Surrogate-model predictions

crystal  symmetry  case  theory  remark  result
monoclinic ZrO2  P21/c  nearest-neighbour configuration of the F_O substitutional defect and the W_Zr substitutional defect  ML-HSE06  shallow levels aren't counted  distance of the +1/0 level below the conduction band 0.71 eV
monoclinic HfO2  P21/c  nearest-neighbour configuration of one Cu atom in an interstitial position and an extra Cu atom between lattice sites  ML-predicted HSE06  shallow levels aren't counted  energy of the +3/+2 transition above the valence band top 2.18 eV
4H-SiC  P63mc  complex of P on the C sublattice and Ag on the C sublattice at nearest-neighbour separation  surrogate HSE06  shallow levels aren't counted  transition level above valence band (+2/+1) 0.57 eV
wurtzite GaN  -  first-neighbour pair formed by a vacant Ga site and Li substituting for Ga  estimated HSE06  -  energy gain upon Li_Ga(-1) + v_Ga(0) → Li_Ga–v_Ga(-1) 1.17 eV
Al2O3  C2/m  Co_int [+3], θ-phase  surrogate r2SCAN  -  migration energy 1.39 eV